Q: What does ML-r²SCAN+rVV10 give for AlGa10Hf4Mg in P4mm?
A: The bulk modulus is 110 GPa.